These calculated values have been blurred a little, so none is exact.

Here the CBO (PbBi2Te4 − SnSe2) for monolayer PbBi2Te4 stacked on monolayer SnSe2 is given by approximate r2SCAN+rVV10 with HSE06 band edges as -0.1 eV.
The approximate r2SCAN+rVV10 with HSE06 band edges CBO (Mo0.5W0.5Se2 − BiITe) for monolayer Mo0.5W0.5Se2 stacked on monolayer BiITe is 0.9 eV.
Within approximate r2SCAN+rVV10 with HSE06 band edges, the CBO (PtSTe − WS2) for monolayer PtSTe stacked on monolayer WS2 comes to 0.63 eV.
The value we adopt for the approximate r2SCAN+rVV10 with HSE06 band edges CBO (PbO − HfNBr) of PbO on HfNBr is 2.07 eV.
The table lists the approximate r2SCAN+rVV10 with HSE06 band edges CBO (GeBi2Te4 − WSi2N4) for monolayer GeBi2Te4 stacked on monolayer WSi2N4 as about -1.6 eV.
[approximate r2SCAN+rVV10 with HSE06 band edges] The CBO (MgAl2S4 − HfNBr) for monolayer MgAl2S4 stacked on monolayer HfNBr is 0.8 eV.
The approximate r2SCAN+rVV10 with HSE06 band edges functional places the CBO (Mo0.5W0.5Se2 − MoSe2) for monolayer Mo0.5W0.5Se2 stacked on monolayer MoSe2 at about 0.01 eV.
The CBO (Mo0.5W0.5S2 − ZrSeS) for monolayer Mo0.5W0.5S2 stacked on monolayer ZrSeS, according to approximate r2SCAN+rVV10 with HSE06 band edges, is about 0.4 eV.
For monolayer PbO stacked on monolayer LaOBr, the CBO (PbO − LaOBr) at the approximate r2SCAN+rVV10 with HSE06 band edges level of theory is about 0.63 eV.
Checked the approximate r2SCAN+rVV10 with HSE06 band edges CBO (PtSeTe − HfSSe) for monolayer PtSeTe stacked on monolayer HfSSe (remark: unreliable, as it has next to no gap) and got 0.60 eV.
Here the CBO (GaSe − MoSeS) for monolayer GaSe stacked on monolayer MoSeS is given by approximate r2SCAN+rVV10 with HSE06 band edges as about 1.15 eV.
Approximate r2SCAN+rVV10 with HSE06 band edges predicts the CBO (Mo0.25W0.75Te2 − In2Se3-oct) for monolayer Mo0.25W0.75Te2 stacked on monolayer In2Se3-oct (remark: unreliable, as it has next to no gap) to be about 1.86 eV.
Entry for monolayer InOBr stacked on monolayer ZnPS3: approximate r2SCAN+rVV10 with HSE06 band edges CBO (InOBr − ZnPS3) = about -1.1 eV.
When monolayer PdS2 stacked on monolayer MoTe2 is treated with approximate r2SCAN+rVV10 with HSE06 band edges, the CBO (PdS2 − MoTe2) is -0.5 eV.
